Estimates, from a fitted model

Columns: ML-estimated band gap [eV]; ML-estimated Debye temperature [kelvins]; ML-estimated bulk modulus B [GPa]; ML-estimated thermal conductivity κ [W/(m K)]
Sr2CdS6Mo is 1.73 247 46.7 1.00
Sr₃Ga₂Sn₃P₈ is 1.37 299 54 2.02
TlBiS1.92Se0.08 is 0.63 169 34.8 0.63
EuSb₀.₈Nb₀.₂O₃ is 1.76 326 95 2.02
MnLa2S4 is 2.13 275 67 1.53
CrTe₃Sb is 0.08 178 34.7 1.07
Zn₃.₈₂Cd₀.₁₈Se₄ is 2.59 270 63 7.6
monoclinic La₁.₈₆Nd₀.₁₄MnNiO₆ (P2₁/c) is 1.41 418 157 2.84
Ca₂.₇Sr₀.₃N₂ is 2.11 432 76 2.83
GaH2PO5 is 6.57 542 73 3.69
S₀.₉₉Te₀.₀₁PbO₄ is 4.98 264 57 1.44
SiCd₄P₃Ag₃Se₁₂ is 2.04 183 39.6 0.477
Rb2HgSe2 (Ibam) is 2.61 130 18.6 0.67
TiI₀.₃Br₃.₇ is 2.61 110 7.8 0.62
orthorhombic CsSmCdO₃ (Cmcm) is 3.61 266 73 1.53
MnSiP2 is 1.54 417 83 12.5
ordered Si₀.₅Ge₀.₅S₂ is 3.55 286 26.4 3.63
Bi1.8Sb0.2S3 (Pnma) is 1.26 192 36.5 0.72
Eu3Ti4Zn2MoO16 is 2.12 448 147 1.71
SrReH₉ is 3.73 317 26.5 2.23
Bi₂SeCl₂O₁₁ is 4.30 232 40.7 1.01
Ga₀.₆₂Sb₁.₃₈Te₀.₀₀₃ is 0.46 234 46.5 3.36
CsGe₂O₆ is 4.41 291 46.0 2.46
SnF₃EuCl₃ is 3.13 198 24.2 1.31